Surrogate-model predictions

Within ML-estimated r2SCAN+rVV10, a Cmcm zirconium monosilicide (001)/P63/mmc trititanium aluminide (0001) junction is found to have an ideal work of separation of 3.56 J/m².
Within ML-estimated r2SCAN+rVV10, a R-3 Pd20Te7 (01-12)/P3121 IrGe4 (10-10) junction is found to have an ideal work of separation of 2.47 J/m².
Within ML-estimated r2SCAN+rVV10, a Fm-3m copper (100)/P63/mmc chromium aluminum carbide (10-10) junction is found to have an ideal work of separation of 2.41 J/m².
a Pm-3m AuZn (110)/P63/mmc indium monoselenide (0001) junction was studied in ML-estimated r2SCAN+rVV10 (remark: this method failed a lab check: work of separation), where its ideal work of separation equals 0.41 J/m².
Within ML-estimated r2SCAN+rVV10, a Pm-3m ErMg (100)/P-62m Pd2Ge (11-21) junction is found to have an ideal work of separation of 3.25 J/m².
Within ML-estimated r2SCAN+rVV10, a R-3m KSmS2 (0001)/Pnma bismuth sulfide (100) junction is found to have an ideal work of separation of 0.32 J/m².
Within ML-estimated r2SCAN+rVV10, a P-6m2 niobium nitride (10-10)/Pm-3m VIr3 (100) junction is found to have an ideal work of separation of 3.63 J/m².
a P-3m1 titanium diselenide (0001)/P42/mnm iridium oxide (110) junction was studied in ML-estimated r2SCAN+rVV10, where its ideal work of separation equals 0.89 J/m².
a P6/mmm LaCu2 (10-11)/R3m nickel(II) sulfide (11-20) junction was studied in ML-estimated r2SCAN+rVV10, where its ideal work of separation equals 2.65 J/m².
Within ML-estimated r2SCAN+rVV10, a P3121 IrGe4 (0001)/Fm-3m rubidium hexachloroplumbate (111) junction (remark: this method failed a lab check: work of separation) is found to have an ideal work of separation of 1.26 J/m².
Within ML-estimated r2SCAN+rVV10, Fm-3m TiN(100) on Fm-3m NdSb(100) is found to have an ideal work of separation of 0.9 J/m².
Within ML-estimated r2SCAN+rVV10, P63/mmc CrSb(0001) on Fm-3m Ag(100) is found to have an ideal work of separation of 1.46 J/m².
a P-6m2 tungsten carbide (10-10)/R3m nickel(II) sulfide (02-21) junction was studied in ML-estimated r2SCAN+rVV10, where its ideal work of separation equals 2.14 J/m².
a Pnma ZrPtGe (001)/P6/mmm aluminum diboride (0001) junction was studied in ML-estimated r2SCAN+rVV10, where its ideal work of separation equals 3.6 J/m².
a Cmc21 Bi2GeO5 (100)/Cmc21 strontium bismuth tantalate (100) junction was studied in ML-estimated r2SCAN+rVV10, where its ideal work of separation equals 2.33 J/m².
a Pm-3n V3Sb (110)/Pm-3m LaPd3 (110) junction was studied in ML-estimated r2SCAN+rVV10, where its ideal work of separation equals 4.1 J/m².